Approximate values: calculated results with some random noise added.

Approximate HSE06 hybrid DFT | a vacancy–F defect pair (V_Si–F_C) in 4H-carborundum | (−1/−2) thermodynamic transition level above the valence band edge | about 2.99 eV
Within approximate r2SCAN meta-GGA, the interface segregation energy E_seg with respect to bulk Si for interstitial O at the Si0.75Ge0.25/Si(110) interface (0.6·10¹⁴ at./cm²) (remark: the alloy is an ordered stand-in) comes to about -0.11 eV.
The table lists the approximate r2SCAN+rVV10 with HSE06 band edges conduction-band offset (top layer minus the bottom layer) for SbI3 on Bi2Te2S as 0.85 eV.
Within the approximate HSE06 hybrid DFT approximation, the complex binding energy (Lu_Hf⁻¹ + Ti_Hf⁻² → (Lu_Hf-Ti_Hf)⁻³, energy released on pairing) for a Ti–Lu defect pair (Ti_Hf–Lu_Hf) in monoclinic hafnium(IV) oxide takes the value -0.39 eV.
For In incorporated on Ge or Si sites at the boundary between the Si0.75Ge0.25 layer and the underlying Si(110) (1.19·10¹⁴ at./cm²) (remark: the alloy is an ordered stand-in), we find the approximate r2SCAN meta-GGA energy change on moving the impurity from the main interface site to a substitutional site in the first silicon atomic layer to be about 0.04 eV.
Checked the approximate dielectric-dependent hybrid with spin–orbit coupling valence-band offset (first layer minus the second layer) for the β-AlGaO3/β-(AlxIn1−x)2O3 (x = 0.75) heterojunction on β-AlGaO3(001) (remark: this method failed a lab check: barrier for holes) and got 0.18 eV.
The metastable (+1/0) thermodynamic transition level below the conduction band edge that approximate HSE06 hybrid DFT assigns to a Ga–F defect pair (Ga_Al–F_O) in theta-aluminum(III) oxide is 1.22 eV.
Estimated (+3/+2) thermodynamic transition level above the valence band edge for a S–Ga defect pair (S_O–Ga_Si) in α-quartz silicon(IV) oxide (#154) (remark: Ga_Si–S_O(+3) has rearranged away from the named sites; Ga_Si–S_O(+3) may not be converged) (approximate PBE0): 0.86 eV.
The approximate HSE06 hybrid DFT value of the 3D migration barrier for Cl hopping between interstitial positions in fluorite-type calcium difluoride (q=+1) is about 1.2 eV.
For the metastable (+7/+6) thermodynamic transition level below the conduction band edge of C on Al's site next to C on O's site in α-Al2O3 (R-3c) (remark: the host may rearrange around C_Al–C_O(+7); C_Al–C_O(+7) may not be converged; a level of C_Al–C_O may be missing), approximate HSE06 hybrid DFT yields about 5.0 eV.
For the metastable (−1/−2) thermodynamic transition level below the conduction band edge of a F–F defect pair (F_O–F_O) in α-aluminum(III) oxide, approximate HSE06 hybrid DFT yields 0.54 eV.
We consider Os(0001) on TiSi2(010) (C54 structure) (remark: this method failed its lab check), for which the approximate r2SCAN+rVV10 ideal work of separation (W_sep) is 4.3 J m⁻².
When amorphous La0.7Ta0.3O1.8/4H-SiC (remark: a learned potential made the glass; this method failed a lab check: barrier for electrons) is treated with approximate r2SCAN with hybrid band edges, the conduction-edge offset (barrier for electrons) is 0.25 eV.
Estimated segregation energy E_seg from the bulk for P for Si in plane 2 (site 1, with 4 Si as neighbours) at a contact of amorphous Ti0.50Si0.50 on Si, sample 14 (approximate HSE06 with spin–orbit coupling): about -0.57 eV.
The approximate r2SCAN meta-GGA complex binding energy (P_Si⁺¹ + V_O⁰ → (P_Si-V_O)⁺¹, energy released on pairing) for P on Si's site next to a vacancy of O in α-quartz SiO2 (P3221) is about 0.61 eV.
Density functional theory with approximate r2SCAN (VASP, relaxed, k points: 4) puts the electron SBH shift for the boron dopant replacing silicon at site 1 of atomic plane 5 (coordinated by 4 Si) at the interface between silicon and amorphous Ti0.50Si0.50, sample 5 at about 0.84 eV.
At the approximate r2SCAN meta-GGA level, the solute-vacancy binding energy (positive = attractive) for Ag migration by the vacancy mechanism in W (Im-3m, bcc, on W's site, paired with a vacancy of W) is about 0.6 eV.
